Approximate values from a learned model for possibly hypothetical materials:

## CaGa2O4 [Pna21], substitutional chlorine impurity at the oxygen site (Cl_O), defect formation energy minimized over growth conditions
ML-r2SCAN with HSE06 band edges results
remark: further charges may be stable
defect formation enthalpy with the Fermi energy at midgap: 0.45 eV

## YRh deposited on InGaP2(110)
ML-r2SCAN with HSE06 band edges results
remark: this method failed a lab check
φBn: 0.69 eV

## a-SiO2/a-HfO2 interface with Li–Ba oxide interlayer (cation ratio 75:25)
ML-r2SCAN results
remark: a learned potential made the glass; this method failed a lab check; the HfO2 is largely crystalline
threshold voltage shift ΔVth: -1.066 V

## Sc3YC3 [R3c], temperature: 300
ML-r2SCAN results
κL (avg., isotopically pure, 300 K, r2SCAN-BTE): 6.2 W/m·K

## Na2BeGeAs2 [P3m1], missing sodium atom (v_Na)
ML-r2SCAN with HSE06 band edges results
remark: further charges may be stable
(0/+) thermodynamic transition level above the valence band edge: 0.01 eV

## amorphous Cu oxynitride with 39% N
ML-r2SCAN results
remark: a learned potential made the glass
static relative permittivity: 14.8

## Co3C2 [P-31c], neutral missing cobalt atom (v_Co), μ_Co at the Co-rich limit
ML-r2SCAN results
defect formation enthalpy ΔHf: 1.18 eV

## amorphous AlBN2 on monolayer MoS2
ML-r2SCAN with hybrid band edges results
remark: a learned potential made the glass; this method failed a lab check
ΔEc (insulator relative to the semiconductor): 1.82 eV

## Ir2Sb7 [C2/m], neutral missing antimony atom (v_Sb), μ_Sb at the Sb-rich limit
ML-r2SCAN results
defect formation enthalpy ΔHf: 2.29 eV

## Hf6RhAlSb [P-6]
ML-r2SCAN results
estimated Eg: 0.00 eV

## Pd9ZnSb2 [P4/mmm]
ML-r2SCAN results
elastic shear modulus: 53 GPa

## CoTi7(PbO3)16(100) surface [P-1]
ML-r2SCAN results
ionization potential: 7.06 eV

## CdS(10-10) (P63mc) on top of GeC(100) (F-43m)
ML-r2SCAN+rVV10 with HSE06 band edges results
ΔEv (film relative to the substrate): -0.54 eV

## Ba2CoCu2 [C2/m]
ML-r2SCAN results
formation enthalpy: 0.13 eV atom⁻¹

## ZrTeS(11-20) surface [P3m1]
an ML model of the study of adsorption in HSE06 (starting from r2SCAN's structures) results
hydrogen adsorption energy calculated with the HSE06 hybrid functional: 0.32 eV

## PrAl2N3 [Cmc21]
ML-HSE06 results
remark: 4f levels left out
estimated Eg: 2.97 eV

## TiIr deposited on In2AsP(110)
ML-r2SCAN results
specific interface energy γi: 0.57 J/m2

## hexagonal ErGaO3
ML-r2SCAN+U and HSE06 results
low-frequency dielectric constant: 12.1

## Na2Be5In2PbS10 [R3m]
ML-HSE06 results
estimated Eg: 1.31 eV

## La3Ru2In3 [C2/m]
ML-r2SCAN results
plasma energy ħω_p: 2.95 eV

## Zn2Sn(21-30) surface [P63/mmc]
ML-r2SCAN results
specific surface energy: 0.45 J/m2

## Sm2CSe(10-14) surface [R-3m]
ML-r2SCAN+rVV10 results
electron work function: 3.51 eV

## Y3Tl3N2(0001) surface [P-3m1]
ML-r2SCAN+rVV10 results
electron work function: 4.20 eV

## PtTe deposited on GaAs(110)
ML-r2SCAN results
specific interface energy γi: 0.53 J/m2

## CdTe [F-43m], substitutional indium impurity at the cadmium site (In_Cd)
ML-HSE06 results
remark: further charges may be stable
(0/+) thermodynamic transition level above the valence band edge: 1.57 eV

## Ni9Au2O13 [P2/m], migration of the gold vacancy, path: the easiest
ML-r2SCAN on a learned potential's paths results
migration barrier: 1.39 eV

## Ba2SbH(01-18) surface [R-3m]
ML-r2SCAN+rVV10 results
ionization potential: 3.26 eV

## Sr2Sc2O5 [Pnna]
ML-r2SCANh results
high-frequency dielectric constant ε∞: 3.64

## non-crystalline tantalum silicon zirconium oxide (Si/(Ta+Si+Zr) = 0.28, Zr/(Ta+Si+Zr) = 0.11)
ML-r2SCAN+rVV10 results
remark: a learned potential made the glass
formation energy: -3.06 eV atom⁻¹

## non-crystalline SiN (atomic ratio Si:N = 54:46, 2.332 g/cc)
ML-r2SCAN+rVV10 results
remark: a learned potential made the glass
Young's modulus of elasticity: 153 GPa

## Rb2HfH6 [Ama2]
ML-r2SCAN results
effective mass of electrons: 1.22 m0

## bilayer LaTi3
ML-r2SCAN+rVV10 results
remark: this method failed a lab check
interlayer separation energy: 0.376 J/m2